# Properties predicted by machine learning for real and hypothetical materials (not first-principles results)

rock-salt MgO(100) on a TiSi₂(010) [Fddd] substrate, fit 2 was studied in ML-r2SCAN+rVV10 (remark: this method failed a lab check), where its ideal work of separation (W_sep) equals 0.8 J m⁻².

Within ML-r2SCAN+rVV10, α-Mg₃Sb₂(0001) on a tetragonal AlInAs₂(100) [zincblende (110)] substrate (remark: this method failed a lab check) is found to have an ideal work of separation (W_sep) of 0.9 J m⁻².

Within ML-r2SCAN+rVV10, orthorhombic ScGe₂(010) on a cubic CaS(100) substrate (remark: this method failed a lab check) is found to have an ideal work of separation (W_sep) of 0.8 J m⁻².

P63/mmc Ti2GaN(0001) on P212121 GeF2(100) was studied in ML-r2SCAN+rVV10 (remark: this method failed a lab check), where its ideal work of separation (W_sep) equals 3.4 J m⁻².

cubic NaF(100) on a rhombohedral BaTiO₃(11-20) substrate, fit 2 was studied in ML-r2SCAN+rVV10 (remark: this method failed a lab check), where its ideal work of separation (W_sep) equals 0.5 J m⁻².

rhombohedral Ga₂O₃(01-12) on a rhombohedral Sr₃P₂O₈(01-12) substrate was studied in ML-r2SCAN+rVV10 (remark: this method failed a lab check), where its ideal work of separation (W_sep) equals 1.1 J m⁻².

cubic Nb₃Pt(111) on a fcc Cu(100) substrate, fit 4 was studied in ML-r2SCAN+rVV10 (remark: this method failed a lab check), where its ideal work of separation (W_sep) equals 3.7 J m⁻².

cubic Rb₂O(111) on a tetragonal SrAu₂O₄(100) substrate was studied in ML-r2SCAN+rVV10 (remark: this method failed a lab check), where its ideal work of separation (W_sep) equals 1.2 J m⁻².